Surrogate-model predictions

ML-estimated HSE06 hybrid DFT gives a gallium-on-magnesium substitution next to a tin-on-magnesium substitution (GaMg–SnMg) in magnesium monoxide (MgO) a pairing energy ((Ga(Mg)–Sn(Mg))••• formed from Ga(Mg)• + Sn(Mg)••, > 0 is attractive) of -0.73 eV.
estimated HSE06 hybrid DFT gives a chromium interstitial next to an oxygen interstitial (Crᵢ–Oᵢ) in germanium (Ge) (remark: shallow levels aren't counted) a trap level Et − Ev (+2/+1) of 0.15 eV.
surrogate r2SCAN meta-GGA predicts that cobalt-vacancy-assisted migration of cobalt-site chromium in cobalt disilicide (CoSi₂) (space group No. 225) (fluorite-type) has a migration barrier of 2.57 eV.
estimated r2SCAN meta-GGA gives interstitial nickel (Niᵢ) diffusion in gallium sesquioxide (Ga₂O₃) (space group No. 12) (β-phase, q = 0) a migration barrier of 0.27 eV.
surrogate HSE06 hybrid DFT gives a hafnium-on-silicon substitution next to a vanadium interstitial in beta-trisilicon tetranitride (remark: shallow levels aren't counted) a trap level Et − Ev (-2/-3) of 5.64 eV.
ML-predicted HSE06 hybrid DFT predicts that a potassium-on-aluminum substitution next to an yttrium-on-aluminum substitution (KAl–YAl) in aluminium nitride (AlN) (remark: shallow levels aren't counted) has a trap level Et − Ev (+1/0) of 0.61 eV.
ML-HSE06 hybrid DFT predicts that an aluminum-on-silicon substitution next to a cobalt interstitial (Al(Si)–Coᵢ) in hafnium(IV) silicate (HfSiO₄) (space group No. 141) has a pairing energy (n-type limit, EF = Ec, > 0 is attractive) of -0.23 eV.
ML-estimated HSE06 hybrid DFT predicts that an aluminum-on-silicon substitution next to a fluorine-on-carbon substitution (AlSi–FC) in 4H-carborundum (space group No. 186) has a pairing energy ((Al(Si)–F(C))•• formed from Al(Si)′ + F(C)•••, > 0 is attractive) of 2.29 eV.
ML-predicted HSE06 hybrid DFT predicts that a boron-on-silicon substitution next to a bismuth-on-germanium substitution (BSi–BiGe) in zincblende SiGe (modeled as an ordered alloy) has a pairing energy ((B(Si)–Bi(Ge))× formed from B(Si)′ + Bi(Ge)•, > 0 is attractive) of 0.56 eV.
ML-HSE06 hybrid DFT gives a carbon-on-tellurium substitution next to a nitrogen-on-tellurium substitution (CTe–NTe) in cadmium(II) telluride (CdTe) a pairing energy ((C(Te)–N(Te))′′′ formed from C(Te)′′ + N(Te)′, > 0 is attractive) of -0.47 eV.
ML-predicted HSE06 hybrid DFT gives a germanium-on-silicon substitution next to a carbon interstitial (Ge(Si)–Cᵢ) in alpha-quartz silicon(IV) oxide a pairing energy ((Ge(Si)–Cᵢ)• formed from Ge(Si)× + Cᵢ•, > 0 is attractive) of 0.28 eV.
ML-HSE06 hybrid DFT predicts that a chlorine-on-sulfur substitution next to a scandium-on-molybdenum substitution (ClS–ScMo) in 2H-moly disulfide has a pairing energy (EF = Ev + Eg/2, > 0 is attractive) of 1.45 eV.
surrogate HSE06 hybrid DFT predicts that a substitutional titanium impurity next to a copper interstitial (Ti(C)–Cuᵢ) in cubic diamond (carbon) (remark: shallow levels aren't counted) has a trap level Et − Ev (+1/0) of 3.07 eV.
ML-estimated HSE06 hybrid DFT gives interstitial Co next to interstitial Cu in monoclinic HfO2 (space group P21/c) a pairing energy ((Coᵢ–Cuᵢ)• formed from Coᵢ× + Cuᵢ•, > 0 is attractive) of 0.4 eV.
surrogate HSE06 hybrid DFT gives a calcium-on-zinc substitution next to a selenium-on-oxygen substitution (CaZn–SeO) in zinc monoxide (ZnO) a pairing energy ((Ca(Zn)–Se(O))× formed from Ca(Zn)× + Se(O)×, > 0 is attractive) of -0.27 eV.
surrogate HSE06 hybrid DFT gives a substitutional tellurium impurity next to a lithium interstitial (Te(Si)–Liᵢ) in elemental silicon (Si) (remark: shallow levels aren't counted) a trap level Et − Ev (+2/+1) of 0.34 eV.
surrogate HSE06 hybrid DFT gives Cd on Hf's site next to interstitial F in HfZrO4 (space group Pc) (an ordered alloy) (remark: shallow levels aren't counted) a trap level Et − Ev (-1/-3) of 1.65 eV.
ML-estimated HSE06 hybrid DFT gives a phosphorus-on-selenium substitution next to a nitrogen interstitial (P(Se)–Nᵢ) in zinc monoselenide (ZnSe) (remark: shallow levels aren't counted) a trap level Et − Ev (-1/-2) of 1.71 eV.
estimated HSE06 hybrid DFT predicts that a fluorine-on-oxygen substitution next to a chromium interstitial (F(O)–Crᵢ) in wurtzite beryllium monoxide has a pairing energy ((F(O)–Crᵢ)• formed from F(O)• + Crᵢ×, > 0 is attractive) of 0.91 eV.
ML-predicted HSE06 hybrid DFT predicts that a cadmium-on-germanium substitution next to a germanium monovacancy (CdGe–VGe) in hexagonal germanium(IV) oxide has a pairing energy (EF = Ev + Eg/2, > 0 is attractive) of 1.84 eV.
ML-predicted HSE06 hybrid DFT predicts that a sodium-on-indium substitution next to a tungsten-on-indium substitution (NaIn–WIn) in cubic diindium trioxide has a pairing energy (neutral defects, > 0 is attractive) of 5.88 eV.
ML-predicted HSE06 hybrid DFT predicts that a gallium-on-arsenic antisite next to a scandium-on-gallium substitution (GaAs–ScGa) in gallium monoarsenide (GaAs) (remark: shallow levels aren't counted) has a trap level Et − Ev (-1/-2) of 0.9 eV.
ML-predicted HSE06 hybrid DFT predicts that a carbon-on-oxygen substitution next to a tellurium-on-oxygen substitution (CO–TeO) in rutile tin(IV) oxide (space group No. 136) (remark: shallow levels aren't counted) has a trap depth Ec − Et (+8/+6) of 2.75 eV.
ML-estimated HSE06 hybrid DFT gives a cadmium-on-indium substitution next to a zinc-on-gallium substitution (CdIn–ZnGa) in CuAu-type InGaAs₂ (modeled as an ordered alloy) (remark: shallow levels aren't counted) a trap depth Ec − Et (-1/-2) of 0.38 eV.
ML-predicted HSE06 hybrid DFT gives a carbon interstitial next to a vanadium interstitial in sapphire (aluminum(III) oxide) a pairing energy ((Cᵢ–vanadiumᵢ)••••••• formed from Cᵢ•••• + vanadiumᵢ•••, > 0 is attractive) of -3.11 eV.
estimated HSE06 hybrid DFT gives C on O's site next to interstitial vanadium (V, which isn't a vacancy) in anatase TiO2 (space group I41/amd) a pairing energy (neutral defects, > 0 is attractive) of 1.31 eV.
ML-HSE06 hybrid DFT gives a vacancy of Zr next to interstitial Na in monoclinic ZrO2 (space group P21/c) a pairing energy ((V(Zr)–Naᵢ)• formed from V(Zr)× + Naᵢ•, > 0 is attractive) of 1.68 eV.
estimated r2SCAN meta-GGA predicts that interstitial molybdenum (Moᵢ) diffusion in lanthanum aluminium oxide (LaAlO₃) (space group No. 167) (rhombohedral, q = +1) has a migration barrier of 1.85 eV.
ML-predicted HSE06 hybrid DFT predicts that a cadmium-on-cerium substitution next to a scandium-on-cerium substitution (CdCe–ScCe) in fluorite ceric oxide (remark: shallow levels aren't counted) has a trap level Et − Ev (+1/0) of 0.81 eV.
estimated HSE06 hybrid DFT gives a beryllium-on-gallium substitution next to a selenium-on-nitrogen substitution (BeGa–SeN) in gallium mononitride (GaN) a pairing energy ((Be(Ga)–Se(N))× formed from Be(Ga)′ + Se(N)•, > 0 is attractive) of 1.24 eV.
estimated HSE06 hybrid DFT gives an aluminum-on-calcium substitution next to an arsenic-on-fluorine substitution (AlCa–AsF) in fluorite calcium difluoride a pairing energy ((Al(Ca)–As(F))••• formed from Al(Ca)• + As(F)••, > 0 is attractive) of 0.91 eV.
estimated HSE06 hybrid DFT predicts that an aluminum-on-titanium substitution next to a carbon-on-titanium substitution (AlTi–CTi) in antiferrodistortive strontium titanium trioxide (remark: shallow levels aren't counted) has a trap depth Ec − Et (+1/0) of 2.87 eV.